Predictions of a model fitted to DFT for known or invented materials

Fm-3m MgSe(100) on P63/mmc SrAgP(10-10); ML-r²SCAN+rVV10 with HSE06 band edges; valence band offset Ev(film) − Ev(substrate) -2.1 eV
tetragonal CaCrO4 (100)/cubic HfO2 (111) heterojunction; ML-r²SCAN+rVV10 with HSE06 band edges; valence band offset Ev(film) − Ev(substrate) -1.1 eV
orthorhombic PdP2O6 (010)/cubic Si (110) heterojunction; ML-r²SCAN+rVV10 with HSE06 band edges; valence band offset Ev(film) − Ev(substrate) -1.5 eV
orthorhombic Sr2Ge (001)/cubic NaBr (100) heterojunction; ML-r²SCAN+rVV10 with HSE06 band edges; valence band offset Ev(film) − Ev(substrate) 4.5 eV
TiO2 (112) (I4_1/amd)/cubic MgSe2 (100) heterojunction; ML-r²SCAN+rVV10 with HSE06 band edges; valence band offset Ev(film) − Ev(substrate) -2.7 eV
rhombohedral GaGeTe (0001)/cubic BAs (110) heterojunction; ML-r²SCAN+rVV10 with HSE06 band edges; valence band offset Ev(film) − Ev(substrate) 0.5 eV
rhombohedral MgPSe3 (0001)/monoclinic As2Te3 (201) heterojunction; ML-r²SCAN+rVV10 with HSE06 band edges; valence band offset Ev(film) − Ev(substrate) -1.6 eV
4H SiC(11-20) on P-3m1 SrMg2As2(10-11); ML-r²SCAN+rVV10 with HSE06 band edges; valence band offset Ev(film) − Ev(substrate) -0.6 eV
cubic RbHgF3 (100)/orthorhombic YScO3 (110) heterojunction; ML-r²SCAN+rVV10 with HSE06 band edges; valence band offset Ev(film) − Ev(substrate) -0.7 eV
cubic NaI (100)/orthorhombic CaTiO3 (001) heterojunction; ML-r²SCAN+rVV10 with HSE06 band edges; valence band offset Ev(film) − Ev(substrate) 1.2 eV
cubic Cu2O (110)/orthorhombic Sr2Ta2O7 (010) heterojunction; ML-r²SCAN+rVV10 with HSE06 band edges; valence band offset Ev(film) − Ev(substrate) 3.1 eV
Fdd2 Sr3P4(100) on I41/amd YPO4(100); ML-r²SCAN+rVV10 with HSE06 band edges; valence band offset Ev(film) − Ev(substrate) 4.2 eV